ML-r2SCAN+rVV10 predicts that the (10-1) surface of Cs3La6In3Ag4Te4Se12 [P-1] (from the bulk band edges) has an ionization potential (IP) of 4.50 eV.
ML-r2SCAN+rVV10 gives La2AmSiBr5 [Pmmn] an estimated VBM–CBM gap of 0.11 eV.
ML-DD-r2SCANH with spin-orbit coupling predicts that SrZnAsF [P4/nmm] has an estimated VBM–CBM gap of 1.66 eV.
ML-r2SCAN+rVV10 predicts that YHgScTe4 [Imma] has an estimated VBM–CBM gap of 0.08 eV.
ML-r2SCAN with HSE06 band edges predicts that the LaH2/CdSe(0001) interface (remark: this method failed a lab check) has a Schottky barrier height for electrons of -0.57 eV.
ML-HSE06 + SOC gives GaAs0.6875P0.3125/GaAs0.0625Sb0.9375 on In0.9375Ga0.0625P(001) (remark: this method failed a lab check) an electron barrier from GaAs0.6875P0.3125 into GaAs0.0625Sb0.9375 of 0.44 eV.
ML-r2SCAN+rVV10 gives F-43m InSb(110) on P4mm BaTiO3(100) (remark: this method failed a lab check) a work of separation of 0.45 J m⁻².
ML-r2SCAN gives the GdB6/ZnSe(110) interface a specific interfacial energy of 0.49 J m⁻².
ML-r2SCAN+rVV10 predicts that melt-quenched amorphous Te74Ga26 (remark: a learned potential made the glass) has a material density of 5.44 g cm⁻³.
ML-r2SCAN+rVV10 with HSE06 band edges gives rhombohedral BaTiO3(11-20) on top of orthorhombic Zn2SnO4(100) [spinel (110)], lattice match 2 a hole barrier from BaTiO3 into Zn2SnO4 of -0.45 eV.
ML-r2SCAN+rVV10 gives rock salt-type NbN(001) covered by Cu3Au(111) (remark: this method failed a lab check) a work of separation of 2.05 J m⁻².
ML-r2SCAN+rVV10 with HSE06 band edges gives a B2 YAg(110) contact to tetragonal NiF2(101) (remark: this method failed a lab check) a Schottky barrier height for electrons of 2.27 eV.